Surrogate-model predictions

| crystal | functional | remark | work of separation [J/m²] |
|---|---|---|---|
| Cu₂O(110) covered by YZn(110) | ML-predicted r²SCAN+rVV10 | this method failed a lab check: work of separation | 2.9 |